Estimates for ideal, clean interfaces

- hexagonal V$_2$AlC(0001) grown on cubic Cs$_2$SnCl$_6$(110): ML-predicted r2SCAN+rVV10 (remark: this method failed a lab check: work of separation) W$_{sep}$ 1.55 J/m2
- hexagonal Ti$_2$InN(10$\bar{1}$0) grown on rutile-type RuO$_2$(100): ML-predicted r2SCAN+rVV10 W$_{sep}$ 2.71 J/m2
- Im-3m Na(100) on R32 Ni3S2(10-11): ML-predicted r2SCAN+rVV10 W$_{sep}$ 1.23 J/m2
- L12 Ni$_3$Si(100) grown on tetragonal BiOF(001): ML-predicted r2SCAN+rVV10 (remark: this method failed a lab check: work of separation) W$_{sep}$ 1.06 J/m2
- hexagonal Be(0001) grown on monoclinic Nb$_6$C$_5$(11$\bar{1}$): ML-predicted r2SCAN+rVV10 W$_{sep}$ 3.29 J/m2
- hexagonal ZnO(11$\bar{2}$0) grown on orthorhombic LaGaO$_3$(100): ML-predicted r2SCAN+rVV10 W$_{sep}$ 1.44 J/m2
- cubic LaPb$_3$(111) grown on FeB-type ZrGe(001): ML-predicted r2SCAN+rVV10 W$_{sep}$ 1.56 J/m2
- C2/c Pd5B2(100) on I4/m Ti5Te4(110): ML-predicted r2SCAN+rVV10 W$_{sep}$ 1.79 J/m2